Surrogate-model predictions

## Fm-3m Co2FeSi(110) on Pm-3m YPd3(111)
ML-predicted r²SCAN+rVV10 results
work of separation: 3.4 J/m²

## A15 Nb3Te(110)/C15 HfMo2(110)
ML-predicted r²SCAN+rVV10 results
work of separation: 6.4 J/m²

## TaN(10-11) [P-6m2]/body-centered tetragonal In(001)
ML-predicted r²SCAN+rVV10 results
work of separation: 2.8 J/m²

## cubic HoTl(110)/cubic PbSe(100)
ML-predicted r²SCAN+rVV10 results
remark: this method failed a lab check: work of separation
work of separation: 1.2 J/m²

## tetragonal TiAl(101)/defect chalcopyrite ZnAl2Se4(100)
ML-predicted r²SCAN+rVV10 results
remark: this method failed a lab check: work of separation
work of separation: 1.1 J/m²

## P63/mmc Tm(10-10) on P-3m1 MgAl2C2(0001)
ML-predicted r²SCAN+rVV10 results
remark: this method failed a lab check: work of separation
work of separation: 2 J/m²

## orthorhombic Fe3Al2Si4(001)/rhombohedral RbSmS2(0001)
ML-predicted r²SCAN+rVV10 results
remark: this method failed a lab check: work of separation
work of separation: 0.4 J/m²

## trigonal CaCd2P2(0001)/rhombohedral Al2O3(0001)
ML-predicted r²SCAN+rVV10 results
work of separation: 1.2 J/m²